{"compound": "AlGaAs (Al content 93.75%)/Ge interface, coherently strained to (001)-oriented Si0.5Ge0.5", "method": "ML-HSE06 with spin–orbit coupling", "remark": "this method failed a lab check", "hole barrier from the first layer into the second [eV]": -1.19}
{"compound": "HgCdTe (Hg content 25%)/ZnMgTe (Zn content 12.5%) interface, coherently strained to (001)-oriented CdTe", "method": "ML-HSE06 with spin–orbit coupling", "remark": "this method failed a lab check", "hole barrier from the first layer into the second [eV]": 0.68}
{"compound": "GaAs/In0.125Al0.6875Ga0.1875As0.3125P0.6875 on GaAs(110)", "method": "ML-HSE06 with spin–orbit coupling", "remark": "this method failed a lab check", "hole barrier from the first layer into the second [eV]": 0.64}
{"compound": "InGaAs (In content 87.5%)/In0.3125Ga0.6875As0.8125P0.1875 interface, coherently strained to (110)-oriented Ge", "method": "ML-HSE06 with spin–orbit coupling", "remark": "this method failed a lab check", "hole barrier from the first layer into the second [eV]": 0.32}
{"compound": "GaAsP (P content 18.75%)/SiGe (Ge content 21.875%) interface, coherently strained to (001)-oriented GaP", "method": "ML-HSE06 with spin–orbit coupling", "remark": "this method failed a lab check", "hole barrier from the first layer into the second [eV]": 0.16}
{"compound": "In0.5625Ga0.4375As/In0.5625Ga0.4375As0.0625P0.9375 on InP(001)", "method": "ML-HSE06 with spin–orbit coupling", "remark": "this method failed a lab check", "hole barrier from the first layer into the second [eV]": 0.26}
{"compound": "CdMgS (Cd content 93.75%)/MgS0.25Se0.5625Te0.1875 interface, coherently strained to (001)-oriented Hg0.625Mg0.375S", "method": "ML-HSE06 with spin–orbit coupling", "remark": "this method failed a lab check", "hole barrier from the first layer into the second [eV]": -0.43}
{"compound": "ZnCdSe (Zn content 43.75%)/GaAsSb (Sb content 81.25%) interface, coherently strained to (110)-oriented Ge", "method": "ML-HSE06 with spin–orbit coupling", "remark": "this method failed a lab check", "hole barrier from the first layer into the second [eV]": -1.65}